Estimates, from a fitted model

ML-estimated band gap [electron volts]:
Pb₀.₉₂Ag₀.₀₈Se = 0.34
beryllium phosphide = 1.56
In₀.₃Ga₅.₇As = 0.75
CsTmCdS3 [Cmcm] = 3.23
In₀.₁₁Ga₀.₈₉N = 2.89
Li2O5W2 = 0.90
Tl₂SiTe₃ = 0.85
Na2.95K0.05Sb = 1.13
FeNbS₄ = 0.73
CsNdTe₁.₄S₀.₆ = 2.44
Si₄Sb₄Ru = 0.91
Nd4Ti(SeO)4 [C2/m] = 0.37
Na₄.₉₆Li₀.₀₄Tb₄Si₄O₁₆F = 6.40
Ba₅Te₄P₄S₇ = 1.88
Rb2MgCl4 = 7.47
P₀.₈₅As₀.₁₅ = 0.20
Y₃Te(ClSe₂)₃ = 1.60
Ba₈Al₆In₄B₁₂O₄₁ = 3.92
Si₀.₉Ge₀.₁Ru = 0.33
Ba₂As₀.₇Sb₁.₃S₅ = 1.82
AlBi2S2BrCl4 = 1.98
B₁.₈Tl₀.₂S₂.₈ = 2.70
Al0.53Ga0.47N = 4.61
NaSb₀.₉Ru₀.₁F₆ = 2.35